Neural-network predictions for materials that may not exist

Calculations on orthorhombic Pt₃Zr₁₀Y₃ (#25) with ML-GGA-PBEsol yield a K_0 of 99 GPa.
Calculations on non-crystalline Si₀.₈₃Sc₀.₁₇O₁.₉₁₅ with ML-r²SCAN (remark: a learned potential made the glass) yield a ΔE_f of -3.02 eV per atom.
With ML-r²SCAN+rVV10, we obtain for tetragonal ZnRb₂CsCl₅ (#140) an enthalpy of formation of -2.08 eV per atom.
Calculations on monoclinic C₄H₇N₅O₂ (#14) with ML-r²SCAN yield an electronic part of the relative permittivity (ε_el) of 2.72.